A machine-learned model estimated all of the following values to approximate the stated functional; they are not calculations or measurements. Some random noise has been added.

Surrogate DFT-r2SCAN predicts the segregation energy for a substitutional N atom at the interface of LaIr2 on Ge(001) (remark: an idealized interface) to be -2.2 eV.
The film-substrate work of separation (including relaxation, with the impurity remaining on the surface where it is more stable) that surrogate r2SCAN+rVV10 assigns to the Na(110)/CrB-structured TaB(111) interface with H at a coverage of 1/3 ML (remark: this method has passed no lab check, and failed one on pairs that react) is 1.4 J/m².
The value we adopt for the surrogate DFT-r2SCAN interface segregation energy (referenced to the dopant inside the semiconductor, negative if the best interface site attracts it) of one Se atom in place of a host Ge atom at the interface of Ge(001) with an overlayer of a-La0.6Al0.4O1.5 (remark: an idealized interface; a learned potential made the glass) is about -1.36 eV.
System: niobium at the germanium position paired with niobium at the germanium position in quartz-type GeO2; functional: surrogate DFT-HSE06; binding energy (positive if they attract) (between neutral defects): about 0.3 eV.
The table lists the surrogate DFT-HSE06 binding energy (neutral defects, energy cost of separating the pair) for interstitial Ag next to interstitial Mn in CaF2 (Fm-3m) as -0.1 eV.
Surrogate DFT-HSE06 predicts the complex binding energy for neutral defects (positive means attraction) for the sulfur–selenium complex (S(O)–Se(O)) in ZnO to be -0.7 eV.
Here the binding energy for neutral pair from neutral constituents (energy released on pairing) for a pair made of nitrogen at an interstitial site and tantalum at an interstitial site in zincblende Si₀.₅Ge₀.₅ (modeled as an ordered alloy) is given by surrogate DFT-HSE06 as 2.3 eV.
